Machine-learning estimates, not calculations

Within ML-predicted r2SCAN+rVV10, Fm-3m Co2FeAl(100) on P63/mmc VP(10-10) is found to have a work of separation of 4.01 J/m².
Within ML-predicted r2SCAN+rVV10, Zn(0001) on top of ReB₂(101̄0) (rhenium diboride structure) (remark: this method has passed no lab check, and failed one on pairs that react) is found to have a work of separation of 2.76 J/m².
Within ML-predicted r2SCAN+rVV10, a monoclinic Ni₃Sn₄(201̄)/orthorhombic LaOS(111) stack (remark: this method failed a lab check: work of separation) is found to have a work of separation of 1.34 J/m².
P4mm BaTiO3(210) on P-43n Ag3PO4(100) was studied in ML-predicted r2SCAN+rVV10, where its work of separation equals 1.38 J/m².
Within ML-predicted r2SCAN+rVV10, Fm-3m KBr(100) on Cmc21 K2Se3(110) is found to have a work of separation of 0.19 J/m².
Within ML-predicted r2SCAN+rVV10, Fm-3m Co2MnGa(100) on Pnma SrZrO3(010) (remark: this method failed a lab check: work of separation) is found to have a work of separation of 2.16 J/m².
Within ML-predicted r2SCAN+rVV10, P63/mmc PdTe(0001) on Pm-3m NbIr3(111) is found to have a work of separation of 3.13 J/m².
Within ML-predicted r2SCAN+rVV10, an orthorhombic Zr₂Se(010)/orthorhombic ZnCl₂(100) stack (remark: this method failed a lab check: work of separation) is found to have a work of separation of 1.61 J/m².
Within ML-predicted r2SCAN+rVV10, a cubic ZrB₁₂(100)/tetragonal ZnP₂(001) stack (remark: this method failed a lab check: work of separation) is found to have a work of separation of 2.32 J/m².
a L12-ordered CuAu₃(100)/tetragonal Zr₂Ni(101) stack was studied in ML-predicted r2SCAN+rVV10, where its work of separation equals 3.83 J/m².
Within ML-predicted r2SCAN+rVV10, a full-Heusler Co₂FeAl(110)/tetragonal LaCuOSe(100) stack (remark: this method failed a lab check: work of separation) is found to have a work of separation of 1.68 J/m².
a hexagonal Zr₅Si₃(101̄0)/D03-ordered Fe₃Al(100) stack was studied in ML-predicted r2SCAN+rVV10, where its work of separation equals 3.91 J/m².
a tetragonal Pd₄Se(100)/tetragonal CuAu(101) stack was studied in ML-predicted r2SCAN+rVV10, where its work of separation equals 3 J/m².
Fm-3m YH2(111) on Pmmm KAuO2(001) was studied in ML-predicted r2SCAN+rVV10 (remark: this method failed a lab check: work of separation), where its work of separation equals 0.09 J/m².
Within ML-predicted r2SCAN+rVV10, a tetragonal CuGaS₂(101)/cubic SrTiO₃(110) stack is found to have a work of separation of 0.61 J/m².
a CaF2-type NiSi₂(110)/tetragonal CoPt(001) stack was studied in ML-predicted r2SCAN+rVV10, where its work of separation equals 4.14 J/m².